Machine-learning estimates, not calculations

A B substitutional on Hf neighboring a Te substitutional on O (B_Hf–Te_O) in monoclinic HfO₂ was studied in ML-HSE06, where its binding energy Eb (isolated defects minus complex) for B_Hf¹⁻ + Te_O²⁺ → (B_Hf-Te_O)¹⁺ equals 3.5 eV.